Output of a DFT surrogate for materials that may not exist (not calculations).

Si-W-O-N glass (cation ratio Si:W = 71:29, N/(N+O) = 0.77) / ML-r2SCAN (remark: a learned potential made the glass) / static dielectric constant 10.8
amorphous B33Mg30Si27K10 oxide / ML-r2SCAN (remark: a learned potential made the glass) / static dielectric constant 5.84
amorphous Zr70Hf30 oxynitride with 50% N / ML-r2SCAN (remark: a learned potential made the glass) / static dielectric constant 28.6
amorphous Zr36Ta28Si22Al14 oxide / ML-r2SCAN (remark: a learned potential made the glass) / static dielectric constant 13.7
amorphous Hf56Ti23La21 oxide / ML-r2SCAN (remark: a learned potential made the glass) / static dielectric constant 22.0
ZrTaLaOx glass (Zr:Ta:La = 62:25:13) / ML-r2SCAN (remark: a learned potential made the glass) / static dielectric constant 23.0
amorphous Si34Te31S35 / ML-r2SCAN (remark: a learned potential made the glass) / static dielectric constant 6.93
HfSiYOx glass (Hf:Si:Y = 71:18:11) / ML-r2SCAN (remark: a learned potential made the glass) / static dielectric constant 15.7
Si-Mg-O-N glass (cation ratio Si:Mg = 71:29, N/(N+O) = 0.19) / ML-r2SCAN (remark: a learned potential made the glass) / static dielectric constant 6.61
Hf-In-Ge-O-N glass (cation ratio Hf:In:Ge = 68:25:7, N/(N+O) = 0.5) / ML-r2SCAN (remark: a learned potential made the glass) / static dielectric constant 23.1
Lu–Se–S glass (65 at.% Lu, 17 at.% Se and 18 at.% S) / ML-r2SCAN (remark: a learned potential made the glass) / static dielectric constant 15.8
SiAlBOx glass (Si:Al:B = 73:16:11) / ML-r2SCAN (remark: a learned potential made the glass) / static dielectric constant 4.09
InNbOx glass (In:Nb = 53:47) / ML-r2SCAN (remark: a learned potential made the glass) / static dielectric constant 19.6
InGeSnOx glass (In:Ge:Sn = 49:29:22) / ML-r2SCAN (remark: a learned potential made the glass) / static dielectric constant 13.6
BAlTaOx glass (B:Al:Ta = 75:14:11) / ML-r2SCAN (remark: a learned potential made the glass) / static dielectric constant 5.00
Ga–Ge–Te glass (8 at.% Ga, 7 at.% Ge and 85 at.% Te) / ML-r2SCAN (remark: a learned potential made the glass) / static dielectric constant 31.8
silicon titanium oxide glass (Ti/(Si+Ti) = 0.39) / ML-r2SCAN (remark: a learned potential made the glass) / static dielectric constant 7.39
Ge–Sb–Te–Se glass (28 at.% Ge, 12 at.% Sb, 28 at.% Te and 32 at.% Se) / ML-r2SCAN (remark: a learned potential made the glass) / static dielectric constant 21.7
SnTaGaYOx glass (Sn:Ta:Ga:Y = 47:21:19:13) / ML-r2SCAN (remark: a learned potential made the glass) / static dielectric constant 15.4
amorphous Si82B13Mg5 oxynitride with 19% N / ML-r2SCAN (remark: a learned potential made the glass) / static dielectric constant 4.68
SnAlZnHfOx glass (Sn:Al:Zn:Hf = 35:27:25:13) / ML-r2SCAN (remark: a learned potential made the glass) / static dielectric constant 13.7
Pb–Se–S glass (31 at.% Pb, 60 at.% Se and 9 at.% S) / ML-r2SCAN (remark: a learned potential made the glass) / static dielectric constant 23.4
Ge–Sb–S glass (9 at.% Ge, 42 at.% Sb and 49 at.% S) / ML-r2SCAN (remark: a learned potential made the glass) / static dielectric constant 19.6
BiWTeOx glass (Bi:W:Te = 51:41:8) / ML-r2SCAN (remark: a learned potential made the glass) / static dielectric constant 20.0